Ge4SeS3 (space group P-1), (001) surface by ML-r2SCAN → surface energy 0.15 J/m²
Lu3Sc2Zn4Sn3Pt9 (space group P3m1, trigonal) by ML-r2SCAN → shear modulus 45.3 GPa
amorphous S81Zn19 oxide by ML-r2SCAN+rVV10 (remark: a learned potential made the glass) → density 3.08 g/cm³
Ni14ZnO15 (space group I4/m, tetragonal) by ML-r2SCAN → shear modulus 105 GPa